Throughout this document, values are a machine-learned model's estimates of what the named functional would produce, not calculations or measurements. Some random noise has been added.

We report the ML-estimated r2SCAN solute segregation energy (energy with the dopant at its preferred interface site less that with it in the semiconductor) for a single C atom replacing Si at the boundary between SiGe(110) and a film of Ru2Si (Co2Si type) (remark: an idealized interface) as 0.3 eV.
The table lists the ML-estimated r2SCAN+rVV10 relaxed separation work for the Ir(111)-on-RuO2(101) (rutile structure) interface carrying H at 11.3 atoms per nm² (remark: this method has passed no lab check, and failed one on pairs that react) as 1.5 J/m².
Here the relaxed separation work (lower of the values for leaving the impurity on the film or on the substrate) for Bi(0001) in contact with La2O3(0001) (A-type sesquioxide structure) across an interface containing N at a dose of 3.3e14 cm^-2 (remark: this method failed a lab check: a work of adhesion's change between two substrates) is given by ML-estimated r2SCAN+rVV10 as 0.44 J/m2.
Property: interfacial work of separation (both surfaces relaxed, impurity retained by the one that binds it more strongly); system: Ag(001) on TaSi2(11-21) (C40 structure) with Al at a dose of 8.7e14 cm^-2 between them (remark: this method has passed no lab check, and failed one on pairs that react); ML-estimated r2SCAN+rVV10 value: 2.4 J/m2.
ML-estimated HSE06 predicts the defect-defect binding energy for the W_i defect and one F atom in place of a host O atom in adjacent positions in the rutile GeO2 lattice (remark: all defects neutral) to be -0.2 eV.
The ML-estimated r2SCAN value of the best-site segregation energy for Pt on SiGe(110) with Mg on a host lattice site at the interface (remark: an idealized interface) is -2.4 eV.
For the 1NN complex of vanadium at an interstitial site with a single Mg atom replacing Ti in anatase TiO2, the binding energy (cost of moving the two defects far apart, all species neutral) expected from ML-estimated HSE06 is about 4.82 eV.
For the 1NN complex of substitutional Co on the Cd site with substitutional Pd on the Cd site in zinc-blende CdTe, ML-estimated HSE06 gives the neutral-state binding energy as about 0.71 eV.
Our ML-estimated HSE06 estimate of the complex binding energy (sum of the two neutral formation energies minus that of the neutral pair) for the first-neighbour pair formed by Sc at a site normally held by Ge and the Ba_Si substitutional defect in SiGe (F-43m) is 2.59 eV.
At the ML-estimated r2SCAN level, the bulk-to-interface transfer energy (dopant energy at the best interface site minus that in the semiconductor) for an interstitial Cr atom sitting between the V3Ge film and the Si(111) surface (remark: an idealized interface) is about -2.9 eV.
This section concerns the Sb_Si substitutional defect and a single Nb interstitial side by side in 3C-SiC, whose defect binding energy (pair and separate parts all uncharged, positive means bound) in ML-estimated HSE06 is about 0.3 eV.
ML-estimated r2SCAN+rVV10 puts the interfacial work of separation (both surfaces relaxed, impurity retained by the one that binds it more strongly) for the In(101)-on-Hf-ended orthorhombic perovskite-type SrHfO3(101) interface carrying 8.3 S atoms per square nanometre (remark: this method failed a lab check: a work of adhesion's change between two substrates) at 0.91 J/m2.
In this work, the segregation energy (negative when the best interface site is more stable than a site inside the semiconductor) for O at an interstitial site at the boundary between Si(001) and a film of ScNiGa2 (remark: an idealized interface) at the ML-estimated r2SCAN level is -0.8 eV.
Turning to the In(101)/Al-ended 211 MAX-type V2AlC(0001) boundary decorated with 4.6e14 Cl atoms per square centimetre (remark: not checked against measurements), the ML-estimated r2SCAN relaxed separation work amounts to 0.5 J/m2.
As for CoAl(110) bonded to rock salt-type TiC(001) with 8.9 atoms of S per square nanometre in between (remark: not checked against measurements), the relaxed separation energy per unit area with ML-estimated r2SCAN comes out at 0.50 J/m².
In ML-estimated r2SCAN, the work of adhesion (energy per area to part the interface into relaxed surfaces, leaving the impurity where the energy is lower) associated with an overlayer of Au(001) on Fe2P-type Pd2Si(11-21) with 0.20 ML of H at the buried interface (remark: not checked against measurements) is about 1.26 J/m².
